Estimated by a model fitted to DFT

[estimated HSE06] monoclinic HfO2, Sn on Hf's site next to interstitial C (remark: shallow levels aren't counted): energy of the +1/0 transition above the valence band top = 3.05 eV
[ML-estimated HSE06] wurtzite GaN, single La atom replacing Ga paired with one Mn atom in place of a host Ga atom at nearest-neighbour distance (remark: shallow levels aren't counted): (0/-1) level measured from the valence band maximum = 1.84 eV
[ML-predicted HSE06] alpha-Al2O3, 1NN complex of Li at a site normally held by Al with Sb on the Al sublattice (remark: shallow levels aren't counted): +1/0 level, VBM-referenced = 0.72 eV
[ML-HSE06] diamond cubic Si (Fd-3m), Mg on Si's site next to vanadium (V, which isn't a vacancy) on Si's site (remark: shallow levels aren't counted): trap level Et − Ev (0/-1) = 0.32 eV
[ML-predicted HSE06] β-Ga2O3, Sc on Ga's site next to Ti on Ga's site (remark: shallow levels aren't counted): +1/0 charge-state transition energy above the VBM = 3.58 eV